Surrogate-model predictions

When F on P's site next to interstitial H in zinc-blende InP (F-43m) is calculated with estimated HSE, the pair binding energy for neutral pair from neutral constituents (positive = bound) is 1.59 eV.
We ran surrogate HSE on La on Hf's site next to interstitial Mn in monoclinic HfO2 (P21/c) and found that its pair binding energy for (La_Hf-Mn_i)•• from La_Hf′ + Mn_i••• (positive = bound) is 1.07 eV.
We ran estimated HSE on the Si-In pair (Si_Ge–In_Ge) in diamond-cubic Ge (Fd-3m) and found that its pair binding energy for Fermi energy at the conduction band edge (positive = bound) is 0 eV.
We ran surrogate HSE on the H-Si pair (H_i–Si_Mo) in 2H-MoS2 and found that its pair binding energy for Fermi energy at mid-gap (positive = bound) is 1.86 eV.
We ran ML-estimated HSE on the Re-Na pair (Re_Zn–Na_Zn) in zinc-blende ZnSe (F-43m) and found that its pair binding energy for (Na_Zn-Re_Zn)× from Na_Zn′ + Re_Zn• (positive = bound) is 0.5 eV.
When the C-Zn pair (C_i–Zn_Ga) in β-Ga2O3 (C2/m) is calculated with estimated HSE, the pair binding energy for (Zn_Ga-C_i)× from Zn_Ga′ + C_i• (positive = bound) is 0.71 eV.
When the I-Br pair (I_Te–Br_Te) in zinc-blende CdTe is calculated with ML-estimated HSE, the pair binding energy for Fermi energy at the valence band edge (positive = bound) is -0.18 eV.
We ran surrogate HSE on the Li-Sc pair (Li_i–Sc_Si) in 4H-SiC and found that its pair binding energy for neutral pair from neutral constituents (positive = bound) is 3.66 eV.
When the H-C pair (H_i–C_O) in zincite (ZnO) is calculated with ML-HSE, the pair binding energy for (C_O-H_i)• from C_O× + H_i• (positive = bound) is 0.46 eV.
We ran ML-HSE on the Zr-W pair (Zr_Ga–W_In) in InGaZnO4 (P2/m) (chemically ordered alloy) and found that its pair binding energy for (W_In-Zr_Ga)•••• from W_In••• + Zr_Ga• (positive = bound) is -0.62 eV.
We ran ML-estimated HSE on C on N's site next to Sn on Si's site in β-Si3N4 (P63/m) and found that its pair binding energy for (C_N-Sn_Si)× from C_N× + Sn_Si× (positive = bound) is 0.16 eV.
When the Cl-As pair (Cl_N–As_N) in hexagonal BN is calculated with surrogate HSE, the pair binding energy for (As_N-Cl_N)• from As_N× + Cl_N• (positive = bound) is 0.67 eV.
We ran surrogate HSE on the Ni-Mg pair (Ni_Zr–Mg_Zr) in baddeleyite (ZrO2) and found that its pair binding energy for neutral pair from neutral constituents (positive = bound) is 0.99 eV.
We ran ML-predicted HSE on the Fe-S pair (Fe_i–S_Ge) in zinc-blende SiGe (F-43m) (chemically ordered alloy) and found that its pair binding energy for Fermi energy at the valence band edge (positive = bound) is -0.33 eV.
We ran ML-predicted HSE on the vacancy-Ca pair (Va_B–Ca_B) in cubic BAs (F-43m) and found that its pair binding energy for (Ca_B-Va_B)′ from Ca_B′ + Va_B× (positive = bound) is 1.32 eV.
We ran ML-estimated HSE on the C-Ca pair (C_i–Ca_Ga) in zinc-blende GaAs and found that its pair binding energy for (Ca_Ga-C_i)× from Ca_Ga′ + C_i• (positive = bound) is 0.77 eV.